Machine-learning estimates, not calculations

With ML-estimated r2SCAN+rVV10, we obtain for the tetragonal FeNi(100)/tetragonal zirconia(001) interface (remark: this method failed a lab check: work of separation) a work of separation of 2.2 J/m².
Calculations on Cu3Au(111) on NbO(110) (niobium monoxide structure) with ML-estimated r2SCAN+rVV10 (remark: this method has passed no lab check, and failed one on pairs that react) yield a work of separation of 3 J/m².
Calculations on the cubic indium antimonide (110)/cubic rubidium calcium fluoride (110) interface with ML-estimated r2SCAN+rVV10 yield a work of separation of 0.7 J/m².
Calculations on the fcc thorium(111)/hexagonal tantalum disilicide (0001) interface with ML-estimated r2SCAN+rVV10 yield a work of separation of 3.2 J/m².
With ML-estimated r2SCAN+rVV10, we obtain for the cubic iron(100)/tetragonal Ir3Si(101) interface a work of separation of 4.4 J/m².
Calculations on the cubic trivanadium silicide (111)/MAX-phase Zr2InN(0001) interface with ML-estimated r2SCAN+rVV10 yield a work of separation of 4.2 J/m².
With ML-estimated r2SCAN+rVV10, we obtain for the rhombohedral diyttrium carbide (0001)/cubic thorium mononitride (100) interface a work of separation of 1.4 J/m².
Calculations on the cubic SrMg(110)/tetragonal lanthanum oxyfluoride (100) interface with ML-estimated r2SCAN+rVV10 (remark: this method failed a lab check: work of separation) yield a work of separation of 1.2 J/m².
With ML-estimated r2SCAN+rVV10, we obtain for the cubic Li2AgSb(110)/cubic zinc sulfide (110) interface a work of separation of 0.6 J/m².
With ML-estimated r2SCAN+rVV10, we obtain for P4mm BaTiO3(100) on R-3m TlErS2(0001) a work of separation of 0.3 J/m².
With ML-estimated r2SCAN+rVV10, we obtain for palladium(001) on top of Si-terminated 312 MAX-structured titanium silicon carbide (0001) (remark: this method has passed no lab check, and failed one on pairs that react) a work of separation of 5.1 J/m².
Calculations on the Heusler Co2MnGe(100)/cubic LaPt2(110) interface with ML-estimated r2SCAN+rVV10 yield a work of separation of 3.5 J/m².